Pd7SbP2 in I4/mmm | ML-r2SCAN meta-GGA | elastic shear modulus 32.8 GPa
non-crystalline (ZnO)0.443(HfO2)0.42(In2O3)0.136 | ML-r2SCAN meta-GGA (remark: a learned potential made the glass) | dielectric constant κ (static) 16.8
InxAl1−xAs (x = 0.6875)/InxAl1−xAs (x = 0.5) heterojunction (substrate: GaSb(110)) | ML-HSE06 + spin-orbit coupling (remark: this method failed a lab check) | VBO (In0.6875Al0.3125As relative to In0.5Al0.5As) 0.05 eV
monolayer WSe2 on Rh(110) | ML-r2SCAN+rVV10 with HSE06 band edges (remark: this method failed a lab check) | barrier height ΦBn 0.92 eV